Estimates, from a fitted model

Each compound, then its ML-estimated band gap [eV]
Ag10Sm6K2S15: 2.04
Ag4Zn2Tb2Ge2S11: 2.36
Cd4Pb2Cl3: 1.76
Ag2Mn0.02C0.98O3: 2.59
KHoTe2: 2.36
SnMg1.9Fe0.1Se4: 1.52
Y3NS2O11: 5.36
Os2Ni2O7 (space group Fd-3m, No. 227): 0.19
HgEr2BaGeS7: 2.66
Ta2Tl4O11 (space group P-1): 2.39
Ag6PS5H: 2.06
Bi2YbS4: 0.93
GaP3O9: 7.30
Dy0.6Er1.4S3 (space group Pnma): 2.34
GdCsSe2: 3.07
CrSb2H15O14: 3.35